Formula, Space group, Functional, Daylight through a 10 nm film [%]
V3SbN, #156, ML-DFT (r2SCAN), 22.2
MgPdPtAg, #47, ML-DFT (r2SCAN), 24.1
CuAgMg4, #12, ML-DFT (r2SCAN), 17.1
Y5Al4S, Immm, ML-r2SCAN+rVV10, 24.6
ZrTa3ReB7, #6, ML-DFT (r2SCAN), 23.7
HfNbPd, #129, ML-DFT (r2SCAN), 20.3
Cu3IrS2O4, #156, ML-DFT (r2SCAN), 57.7
Sr2NiSb3Al4, P-4m2, ML-DFT (r2SCAN), 25.8
HoB4P12, #204, ML-DFT (r2SCAN), 31.6
Sc2Ga2CuNi3, #189, ML-DFT (r2SCAN), 26.8
Ca2PtCu3, #25, ML-DFT (r2SCAN), 34.7
Be14Ga14Sn7Au, P2/m, ML-DFT (r2SCAN), 13.2
Ta6Mo5Ga, #71, ML-DFT (r2SCAN), 16.3
MgY2Al2, #127, ML-DFT (r2SCAN), 31.8
Ca3Dy4Y2SbPd6, C2/m, ML-DFT (r2SCAN), 37.6
TiTaRhSc, #119, ML-DFT (r2SCAN), 23.8